Estimated by a model fitted to DFT

estimated HSE06 gives a single Li interstitial directly beside the Cu interstitial in α-quartz SiO2 (remark: shallow levels aren't counted) a +2/0 thermodynamic level (from VBM) of 4.38 eV.

ML-predicted HSE06 gives Lu at a site normally held by Hf in the first coordination shell of the Mg_Hf substitutional defect in monoclinic HfO2 a binding energy (positive if they attract) (Lu_Hf(0) + Mg_Hf(+1) → Lu_Hf–Mg_Hf(+1)) of 0.76 eV.

estimated HSE06 gives interstitial Cu and a single Cu interstitial side by side in diamond cubic Si a binding energy for E_F pinned at the conduction band's bottom of 0.63 eV.

ML-estimated HSE06 predicts that substitutional As on the C sublattice next to W on the C site in 4H-SiC [P63mc] (remark: shallow levels aren't counted) has a transition level above valence band (+2/+1) of 1.98 eV.

surrogate HSE06 predicts that the C_Zr-Ni_Zr pair in monoclinic ZrO2 has a pair binding energy for a Fermi level at mid-gap of 0.7 eV.